Formula & Space group & Case & Method & Remark & Result \\
\hline
cesium manganese trichloride (CsMnCl3) & No. 166 & - & ML-HSE06 & - & high-frequency dielectric constant 2.94 \\
Sc2CrRh5B2 & P4/mbm & - & ML-PBEsol & - & incompressibility 216 GPa \\
lithium bicarbonate (LiHCO3) & No. 4 & - & ML-r²SCAN+rVV10 & - & estimated bandgap energy 6.05 eV \\
NaZr8TaC8Sb2 & P3m1 & neutral Na vacancy, Na-rich & ML-r²SCAN & - & energy of formation 0.27 eV \\
Mg6TlGa2Ag3Te12 & No. 121 & - & ML-r²SCAN+rVV10 & - & effective mass (holes) 0.79 m_0 \\
Si0.71875Ge0.28125/Si0.875Sn0.125 on Si(110) & - & - & ML-HSE06 + SOC & this method failed a lab check & band offset VBM(Si0.71875Ge0.28125) − VBM(Si0.875Sn0.125) -0.23 eV \\
Sb2RuSe2S2 & R3 & - & ML-HSE06 & - & estimated bandgap energy 1.13 eV \\
NaInS2 & No. 33 & substitutional Cu impurity at the In site, in the growth regime where the defect forms most readily & ML-r²SCAN with HSE06 band edges & further charges may be stable & formation energy (EF = Eg/2) 1.19 eV \\